Output of a DFT surrogate:

a-Ba₀.₆Hf₀.₄O₁.₄ deposited on 1L-MoSe₂ / ML-r²SCAN with hybrid band edges (remark: a learned potential made the glass; this method failed a lab check) / CBO (Ba₀.₆Hf₀.₄O₁.₄ minus MoSe₂): 3.12 eV
amorphous La0.8Hf0.2O1.6 on InGaP2 / ML-r²SCAN with hybrid band edges (remark: a learned potential made the glass; this method failed a lab check) / CBO (La₀.₈Hf₀.₂O₁.₆ minus InGaP₂): 1.92 eV
amorphous Sr0.8In0.2O1.1 on GaN / ML-r²SCAN with hybrid band edges (remark: a learned potential made the glass; this method failed a lab check) / CBO (Sr₀.₈In₀.₂O₁.₁ minus GaN): 0.47 eV
amorphous Sn2Sc2O7 on GaN / ML-r²SCAN with hybrid band edges (remark: a learned potential made the glass; this method failed a lab check) / CBO (Sn₂Sc₂O₇ minus GaN): -0.02 eV
a-Y₂O₃ deposited on GaP / ML-r²SCAN with hybrid band edges (remark: a learned potential made the glass; this method failed a lab check) / CBO (Y₂O₃ minus GaP): 1.04 eV
a-Si₀.₇Zn₀.₃O₁.₇ deposited on 4H-SiC / ML-r²SCAN with hybrid band edges (remark: a learned potential made the glass; this method failed a lab check) / CBO (Si₀.₇Zn₀.₃O₁.₇ minus 4H-SiC): 1.42 eV
a-LuO₁.₇₁Mg₀.₁₉ deposited on Si / ML-r²SCAN with hybrid band edges (remark: a learned potential made the glass; this method failed a lab check) / CBO (Lu₁O₁.₇₁Mg₀.₁₉ minus Si): 1.68 eV
amorphous Si0.8Ti0.2O2 on GaAs / ML-r²SCAN with hybrid band edges (remark: a learned potential made the glass; this method failed a lab check) / CBO (Si₀.₈Ti₀.₂O₂ minus GaAs): 2.29 eV
a-La₀.₇Pa₀.₃O₁.₈ deposited on 1L-MoTe₂ / ML-r²SCAN with hybrid band edges (remark: a learned potential made the glass; this method failed a lab check) / CBO (La₀.₇Pa₀.₃O₁.₈ minus MoTe₂): 2.82 eV
a-Si₀.₇La₀.₃O₁.₈₅ deposited on SiGe / ML-r²SCAN with hybrid band edges (remark: a learned potential made the glass; this method failed a lab check) / CBO (Si₀.₇La₀.₃O₁.₈₅ minus SiGe): 3.08 eV
a-Lu₀.₇Si₀.₃ON₀.₄₃ deposited on Si / ML-r²SCAN with hybrid band edges (remark: a learned potential made the glass; this method failed a lab check) / CBO (Lu₀.₇Si₀.₃O₁N₀.₄₃ minus Si): 1.65 eV
a-In₀.₆La₀.₄O₁.₅ deposited on SiGe₃ / ML-r²SCAN with hybrid band edges (remark: a learned potential made the glass; this method failed a lab check) / CBO (In₀.₆La₀.₄O₁.₅ minus SiGe₃): 0.22 eV
amorphous Ta2O5 on monolayer WS2 / ML-r²SCAN with hybrid band edges (remark: a learned potential made the glass; this method failed a lab check) / CBO (Ta₂O₅ minus WS₂): 0.65 eV
amorphous Tm0.7Sr0.3O1.35 on 4H-SiC / ML-r²SCAN with hybrid band edges (remark: a learned potential made the glass; this method failed a lab check; 4f levels left out) / CBO (Tm₀.₇Sr₀.₃O₁.₃₅ minus 4H-SiC): -0.19 eV
a-P₀.₈Ho₀.₂O₂.₃ deposited on 4H-SiC / ML-r²SCAN with hybrid band edges (remark: a learned potential made the glass; this method failed a lab check; 4f levels left out) / CBO (P₀.₈Ho₀.₂O₂.₃ minus 4H-SiC): 4.20 eV
a-Hf₀.₇Ti₀.₃O₂ deposited on Si / ML-r²SCAN with hybrid band edges (remark: a learned potential made the glass; this method failed a lab check) / CBO (Hf₀.₇Ti₀.₃O₂ minus Si): 0.80 eV
amorphous Tm0.7Ga0.3O1.5 on GaN / ML-r²SCAN with hybrid band edges (remark: a learned potential made the glass; this method failed a lab check; 4f levels left out) / CBO (Tm₀.₇Ga₀.₃O₁.₅ minus GaN): 1.16 eV
amorphous Nd0.6Er0.4O1.5 on GaN / ML-r²SCAN with hybrid band edges (remark: a learned potential made the glass; this method failed a lab check; 4f levels left out) / CBO (Nd₀.₆Er₀.₄O₁.₅ minus GaN): 1.37 eV
a-Ge₀.₉Er₀.₁O₁.₉₅ deposited on GaN / ML-r²SCAN with hybrid band edges (remark: a learned potential made the glass; this method failed a lab check; 4f levels left out) / CBO (Ge₀.₉Er₀.₁O₁.₉₅ minus GaN): 1.00 eV
a-Ta₂Sr₂O₇ deposited on GaN / ML-r²SCAN with hybrid band edges (remark: a learned potential made the glass; this method failed a lab check) / CBO (Ta₂Sr₂O₇ minus GaN): 1.89 eV
a-Hf₀.₉V₀.₁O₂.₀₅ deposited on 3C-SiC / ML-r²SCAN with hybrid band edges (remark: a learned potential made the glass; this method failed a lab check) / CBO (Hf₀.₉V₀.₁O₂.₀₅ minus 3C-SiC): 1.82 eV
a-Sr₀.₉Hf₀.₁O₁.₁ deposited on GaAs / ML-r²SCAN with hybrid band edges (remark: a learned potential made the glass; this method failed a lab check) / CBO (Sr₀.₉Hf₀.₁O₁.₁ minus GaAs): 1.29 eV
a-Hf₀.₉Si₀.₁O₂ deposited on 4H-SiC / ML-r²SCAN with hybrid band edges (remark: a learned potential made the glass; this method failed a lab check) / CBO (Hf₀.₉Si₀.₁O₂ minus 4H-SiC): 1.08 eV
a-HfO₂ deposited on SiGe / ML-r²SCAN with hybrid band edges (remark: a learned potential made the glass; this method failed a lab check) / CBO (HfO₂ minus SiGe): 2.03 eV